Machine-learning estimates, not calculations

{"compound": "film of GeTe(110) (Fm-3m) on ScNiBi(110) (F-43m)", "method": "surrogate r²SCAN+rVV10", "work of separation (WoS) [J m⁻²]": 1.66}
{"compound": "film of GdSb(100) (Fm-3m) on KAlF4(001) (P4/mbm)", "method": "surrogate r²SCAN+rVV10", "remark": "this method failed a lab check: work of separation", "work of separation (WoS) [J m⁻²]": 0.43}
{"compound": "Cmcm Fe3Al2Si4(001) on P21/m Ir4Si5(001)", "method": "surrogate r²SCAN+rVV10", "work of separation (WoS) [J m⁻²]": 3.97}
{"compound": "film of Pd16S7(110) (I-43m) on Li3As(0001) (P63/mmc)", "method": "surrogate r²SCAN+rVV10", "remark": "this method failed a lab check: work of separation", "work of separation (WoS) [J m⁻²]": 1.77}
{"compound": "film of TaRu(101) (P4/mmm) on BaZrO3(100) (Pm-3m)", "method": "surrogate r²SCAN+rVV10", "remark": "this method failed a lab check: work of separation", "work of separation (WoS) [J m⁻²]": 2.55}
{"compound": "film of YMg(110) (Pm-3m) on Ti3AlN(100) (Pm-3m)", "method": "surrogate r²SCAN+rVV10", "work of separation (WoS) [J m⁻²]": 2.18}
{"compound": "P63/mmc Pt2Si3(0001) on Fm-3m PtIn2(111)", "method": "surrogate r²SCAN+rVV10", "work of separation (WoS) [J m⁻²]": 1.75}
{"compound": "P63/mmc Zr(0001) on P63/mmc AgCoO2(10-10)", "method": "surrogate r²SCAN+rVV10", "remark": "this method failed a lab check: work of separation", "work of separation (WoS) [J m⁻²]": 4.05}
{"compound": "TiSi(001) with a Cu(111) overlayer", "method": "surrogate r²SCAN+rVV10", "remark": "this method has passed no lab check, and failed one on pairs that react", "interfacial cleavage energy [J m⁻²]": 2.85}
{"compound": "film of Nb3Pt(110) (Pm-3n) on PbS(110) (Fm-3m)", "method": "surrogate r²SCAN+rVV10", "remark": "this method failed a lab check: work of separation", "work of separation (WoS) [J m⁻²]": 2.63}
{"compound": "film of Rh(110) (Fm-3m) on KCl(110) (Fm-3m)", "method": "surrogate r²SCAN+rVV10", "remark": "this method failed a lab check: work of separation", "work of separation (WoS) [J m⁻²]": 0.66}
{"compound": "film of CoPt(101) (P4/mmm) on FePt(001) (P4/mmm)", "method": "surrogate r²SCAN+rVV10", "work of separation (WoS) [J m⁻²]": 4.78}